Estimates for ideal, clean interfaces

CuAl(11-2) [C2/m]/ScSi(111) [Cmcm]; ML-r²SCAN+rVV10; work of separation: 2.45 J/m²
Ba3SnO(110) [Pm-3m]/ZrMo2(100) [Fd-3m]; ML-r²SCAN+rVV10; work of separation: 1.68 J/m²